Estimates, from a fitted model

Each compound, then its ML-estimated enthalpy of formation from the elements [eV/atom]
Pr3MgZrN5 | -1.63
Cd2Mg5S3Se4 | -1.34
Zn3Li | -0.20
Co3Ru | 0.03
ErAlCo2 | -0.43
Y3Tl2 | -0.48
Zn2S3 | -0.71
BiP | -0.02
Y4Al2SiSe10O31 | -2.00
CoOF | -1.60
CrAs2 | -0.22
MnIrSe4 | -0.54
Gd2Y | -0.09
PIr | -0.60
PH4Al(MoO4)2 [P321, trigonal] | -1.90
Cu3Cr2O8 | -1.31
Mg5N3 | -0.93
K5CoW4S16 | -0.89
Y2B2P2S11 | -1.00
ScNi3B2 | -0.55
Nd0.27Ce0.73O1.8 [Ia-3, cubic] | -3.76
TaI5 | -0.47
Si0.97Mg3Ge0.03O5 | -3.18
DyNb2 | 0.00
AuP | -0.08
Cs9Cd6AuCl24 | -1.71
LuCo5 | -0.18
ZrN0.28C0.28 | -1.20
Rb2NaYI6 | -1.66
NaBeF3 | -3.38
Li4Zn3F10 | -2.90
HoSe0.994O0.006 | -2.07